Machine-learning estimates, not calculations

4H-carborundum, P_{C}-Pd_{C} by ML-hybrid DFT (HSE06) => E_bind (energy cost of separating the pair) for (P_{C}–Pd_{C}) (q = +1) formed from P_{C} (q = +1) + Pd_{C} (q = 0) 0.08 eV
ceria (CeO2) in Fm-3m, P on O's site next to interstitial vanadium (V, which isn't a vacancy) by ML-hybrid DFT (HSE06) (remark: shallow levels aren't counted) => transition level ε(1-/2-) measured from the VBM 3.48 eV